Surrogate-model predictions

Within ML-HSE06, a nearest-neighbor pair of a K interstitial and As in place of one Si atom in low quartz (SiO2) (remark: shallow levels aren't counted) is found to have a 0/-2 ionization level above the VBM of 7.1 eV. The Mg_Hf-Na_Hf complex in Hf0.5Zr0.5O2 in hafnia's polar orthorhombic form, with Hf and Zr in alternate (001) planes was studied in surrogate HSE06, where its binding energy (positive if they attract) (Mg_Hf(0) + Na_Hf(0) → Mg_Hf–Na_Hf(0)) equals 1.47 eV.